To the reader: each result here is what a machine-learned model estimates the named functional would give, not a calculation or measurement. Some random noise has been added.

The ML-estimated r2SCAN meta-GGA functional places the solute segregation energy (energy with the dopant at its preferred interface site less that with it in the semiconductor) for an extra Li atom between lattice sites at the interface between BaGe₆ (relaxed from COD 4341768) and Si(001) (remark: an idealized interface) at about -1.03 eV.
The ML-estimated HSE06 hybrid DFT result for the incremental interstitial binding energy of the Fe_i defect trapped by the Te2V complex in α-germanium (remark: all defects neutral) is about 2.42 eV.
The ML-estimated r2SCAN meta-GGA data give the segregation energy (dopant energy at the best interface site minus that inside the semiconductor) for an interstitial Ni atom at the boundary between SiGe(001) and a film of RhO₂ (relaxed from COD 1538934) (remark: an idealized interface) as -1.72 eV.
Modelling the (Se$_{\mathrm{O}}$ + Ge$_{\mathrm{Si}}$) complex in ZrSiO$_4$ (I4$_1$/amd) with ML-estimated HSE06 hybrid DFT, one finds that the E$_b$ for neutral defects (energy released on pairing) is 0.79 eV.
This section concerns a defect pair of a substitutional Si impurity at the N site and a substitutional Bi impurity at the Al site in wurtzite aluminum nitride, whose binding energy of the complex (neutral pair from neutral constituents, isolated defects minus complex) in ML-estimated HSE06 hybrid DFT is 5.4 eV.
Estimated pairing energy for neutral defects (positive means attraction) for a pair made of a titanium vacancy and substitutional phosphorus on the titanium site in rutile titanium dioxide (P42/mnm, tetragonal) (ML-estimated HSE06 hybrid DFT): 4.14 eV.
In this work, the relaxed interfacial work of separation for an overlayer of Au(111) on Ta₃N₅(011) with 14.3 F atoms per square nanometre at the buried interface (remark: not checked against measurements) at the ML-estimated r2SCAN meta-GGA level is 1.2 J/m2.
For the interfacial segregation energy for B at a site normally held by Ge at the junction of SrSi and Ge(001) (remark: an idealized interface), the ML-estimated r2SCAN meta-GGA value is -0.3 eV.
The best-site segregation energy (interface minus semiconductor interior) that ML-estimated r2SCAN meta-GGA assigns to interstitial Co at an interface site in the Na/Si(110) stack (remark: an idealized interface) is -1.96 eV.
Within ML-estimated r2SCAN meta-GGA, the relaxed separation work for an overlayer of In(101) on BaF₂(111) with 0.57 ML of H at the buried interface (remark: not checked against measurements) comes to 0.1 J/m2.
